Surrogate-model predictions

Task: estimate the estimated r2SCAN+rVV10 result for Ti(0001) bonded to N-terminated TaN(11−21) (ε-TaN type) (remark: this method has passed no lab check, and failed one on pairs that react).
Answer: interfacial cleavage energy 5.03 J m-2

Q: What does estimated r2SCAN+rVV10 give for CoAl(110) bonded to tugarinovite-type WO₂(100) (remark: this method has passed no lab check, and failed one on pairs that react)?
A: The interfacial cleavage energy is 2.18 J m-2.

Q: What does estimated r2SCAN+rVV10 give for a film of V₂AlC(0001) [P6₃/mmc] on Hf(0001) [P6₃/mmc]?
A: The work of separation (WoS) is 4.76 J m-2.

Task: estimate the estimated r2SCAN+rVV10 result for a film of Ni₃P(110) [I-4] on Mg₂Si(110) [Fm-3m] (remark: this method failed a lab check: work of separation).
Answer: work of separation (WoS) 2.1 J m-2